Compound, Space group, Theory, Result
hexagonal ordered SrIn0.2Ga0.8, P6/mmm, ML-DFT (r2SCAN), plasma frequency 3.44 eV
La3OSe2, C2/c, ML-r2SCAN+rVV10, plasma frequency 2.50 eV
Ba3SrMg2Ge6, Amm2, ML-DFT (r2SCAN), plasma frequency 1.99 eV
Pt4In3Ga, Pmm2, ML-DFT (r2SCAN), plasma frequency 6.13 eV
orthorhombic SrAg2Ga3, Cmcm, ML-DFT (r2SCAN), r2SCAN plasma frequency 3.32 eV
monoclinic Ba2NiP2, C2/m, ML-r2SCAN+rVV10, plasma frequency 2.17 eV
La4Zn2Ir, Fdd2, ML-DFT (r2SCAN), plasma frequency 1.87 eV
monoclinic Sr3Te3As2PbAu4, C2/m, ML-DFT (r2SCAN), plasma frequency 1.81 eV
tetragonal Ti12AlGa5NiSn5, P4/mmm, ML-DFT (r2SCAN), plasma frequency 2.87 eV
tetragonal Nd4USb2Ir14Pd2, I4/mmm, ML-DFT (r2SCAN), plasma frequency 2.72 eV
triclinic LaNbC, P-1, ML-DFT (r2SCAN), plasma frequency 2.78 eV
tetragonal Ti3P, P4mm, ML-DFT (r2SCAN), plasma frequency 2.15 eV